Estimates, from a fitted model

For each compound: ML-estimated band-gap energy [eV]; ML-estimated thermal conductivity k [W/(cm K)]
ErB3S6 | 2.59 0.0215
ZrKAgS3 | 1.88 0.0090
CeN5Ge3 | 2.64 0.088
NdTeO3Cl | 3.95 0.0128
magnesium aluminum tin antimonide (MgAlSn2Sb4) | 0.57 0.0301
titanium copper oxide (Ti0.9Cu0.1O2) | 2.81 0.0429
Zn0.4Hg0.6BeS2 | 2.91 0.0176
Cs1.9K0.1AgBiBr6 | 2.14 0.00344
VGa24O41 | 4.61 0.072
Fe(AsSiS)2 | 1.05 0.053
K1.95Na0.05NbCuS4 | 2.77 0.0124
Bi0.1La0.9F3 | 6.85 0.0186
lithium calcium titanium nitride (Li3CaTiN3) | 2.71 0.052
Y3Cs3As4S16 (P-1, no. 2) | 2.38 0.0098
SbI0.6F2.4 | 3.72 0.0082
LaNdS3 | 2.21 0.0142
Gd2Na2Sb2Se9 | 1.24 0.0075
Rb1.6Cs0.4AgPS4 | 2.69 0.00434
Ba0.96Zn0.04Se | 3.38 0.0277
Br0.97Cl0.03 | 2.05 0.0069
Sm3SbO7 (Cmcm, no. 63) | 4.56 0.0169
sodium magnesium selenide (Na6MgSe4) | 2.84 0.0193
cesium tungsten oxide (Cs2W5O16) (C2/c, no. 15) | 3.25 0.0230
Ti2Ca3O5F4 (I4/mmm, no. 139) | 3.57 0.0233